Estimates for ideal, clean interfaces

hexagonal Mg(10-10)/rhombohedral RbSmS2(10-14); ML-r2SCAN+rVV10 (remark: this method failed a lab check: work of separation); interface separation energy 0.7 J/m2
rhombohedral Bi(01-12)/cubic InSb(110); ML-r2SCAN+rVV10 (remark: this method failed a lab check: work of separation); interface separation energy 0.6 J/m2
orthorhombic ZrSi(001)/orthorhombic Ag2BaSnS4(010); ML-r2SCAN+rVV10 (remark: this method failed a lab check: work of separation); interface separation energy 1.5 J/m2
tetragonal MoO2(101)/hexagonal WC(10-11); ML-r2SCAN+rVV10; interface separation energy 3.8 J/m2
cubic AuZn(110)/orthorhombic LaYO3(001); ML-r2SCAN+rVV10 (remark: this method failed a lab check: work of separation); interface separation energy 1.3 J/m2
tetragonal CoPt(100)/cubic ZrB12(100); ML-r2SCAN+rVV10; interface separation energy 4.5 J/m2
Pnma Pd3B(001) on P21/c Pb2O3(100); ML-r2SCAN+rVV10 (remark: this method failed a lab check: work of separation); interface separation energy 1.4 J/m2
rhombohedral CdCl2(0001)/rock-salt TmN(100); ML-r2SCAN+rVV10; interface separation energy 0.4 J/m2
R-3m Bi4Se3(0001) on I222 Ag2BaSnSe4(010); ML-r2SCAN+rVV10 (remark: this method failed a lab check: work of separation); interface separation energy 0.3 J/m2
Sn(100) bonded to N-terminated Ta2N(−12−11) (ε-Fe2N structure); ML-r2SCAN+rVV10 (remark: this method has passed no lab check, and failed one on pairs that react); work of interfacial separation per unit area 1.8 J/m2
hexagonal TaB2(10-11)/tetragonal Sm2O2Te(101); ML-r2SCAN+rVV10 (remark: this method failed a lab check: work of separation); interface separation energy 1.1 J/m2
P63/m Nb3S4(10-10) on P21/m TiS3(001); ML-r2SCAN+rVV10 (remark: this method failed a lab check: work of separation); interface separation energy 1.3 J/m2
In(101) bonded to AlF3(01−12) (rhombohedral trifluoride structure); ML-r2SCAN+rVV10 (remark: this method failed a lab check: a work of adhesion's change between two substrates); work of interfacial separation per unit area 0.3 J/m2
hexagonal PtSn(10-10)/TiO2(112) (I4_1/amd); ML-r2SCAN+rVV10 (remark: this method failed a lab check: work of separation); interface separation energy 0.5 J/m2
bcc W(110)/tetragonal Hf2Si(211); ML-r2SCAN+rVV10; interface separation energy 5.2 J/m2
Fm-3m Pb(111) on P2/c GdTaO4(010); ML-r2SCAN+rVV10 (remark: this method failed a lab check: work of separation); interface separation energy 0.4 J/m2
hexagonal Mg(10-11)/B2 YAg(111); ML-r2SCAN+rVV10; interface separation energy 1.8 J/m2
tetragonal MoSi2(101)/monoclinic As2Se3(010); ML-r2SCAN+rVV10 (remark: this method failed a lab check: work of separation); interface separation energy 1.1 J/m2
Fd-3m YPt2(110) on Pm-3m MgAg(110); ML-r2SCAN+rVV10; interface separation energy 2.7 J/m2
hexagonal Ta4AlC3(0001)/rhombohedral Ti5Al2C3(0001); ML-r2SCAN+rVV10; interface separation energy 5.2 J/m2
hexagonal Pm(0001)/bcc Ta(110); ML-r2SCAN+rVV10; interface separation energy 3.1 J/m2
Cmcm CaAg(010) on I4/mcm Nb5Ge3(110); ML-r2SCAN+rVV10; interface separation energy 2.1 J/m2
Ru(0001) bonded to Ti2N(110) (anti-rutile structure); ML-r2SCAN+rVV10 (remark: this method has passed no lab check, and failed one on pairs that react); work of interfacial separation per unit area 3.9 J/m2
P213 RuSi(100) on I-42d SiO2(100); ML-r2SCAN+rVV10; interface separation energy 2.1 J/m2